Predictions of a model fitted to DFT for possibly hypothetical materials (not simulated directly):

Q: What does ML-r2SCAN+rVV10 give for a Zn(0001) contact to PdS2 monolayer?
A: The unrelaxed work of separation is 0.48 J/m².

Task: estimate the ML-DFT-HSE06 result for Ag8Ba2W4ReO20(AsO4) (P1).
Answer: estimated band gap 2.86 eV

Q: What does ML-DFT-r2SCAN give for Hf4Ga4N3 (R-3m)?
A: The estimated band gap is 0.00 eV.

Q: What does ML-r2SCAN+rVV10 with HSE06 band edges give for the AgAlTe2(101) [I-42d]/Rb2PbCl6(111) [Fm-3m] interface?
A: The valence offset (film less substrate) is 1.88 eV.

Q: What does an ML model of the study of a defect (r2SCAN, against HSE06's band edges) give for fluorine incorporated on the oxygen sublattice in HfOSe (P2_13) (remark: further charges may be stable)?
A: The defect's formation energy in mid-gap, under the growth that favours it is 0.00 eV.

Q: What does ML-DFT-r2SCAN give for melt-quenched amorphous Zr0.28W0.23Si0.49 (remark: a learned potential made the glass)?
A: The density is 8.11 g/cm³.

Q: What does ML-HSE06 on a learned potential's paths give for lutetium vacancy diffusion in Lu2O3 (Ia-3) (ion charge: 3, path: the easiest)?
A: The migration barrier is 2.46 eV.

Task: estimate the ML-DFT-r2SCAN result for a neutral F vacancy in Zn3SnO2F6 (P2/m) (F-rich).
Answer: formation energy 4.68 eV